Approximate values from a learned model for real and hypothetical materials (not first-principles results):

ML-r2SCAN+rVV10 run on MgZnS2F12 (C2/m) finished: bulk modulus = 31.8 GPa
ML-r2SCAN+D4 run on PdCrSe4 (C2/m) finished: bulk modulus = 47.4 GPa
ML-r2SCAN meta-GGA run on SrScGa (P-62m) finished: bulk modulus = 42.5 GPa
ML-r2SCAN meta-GGA run on Sr4Mg7Al6 (C2/m) finished: bulk modulus = 38.2 GPa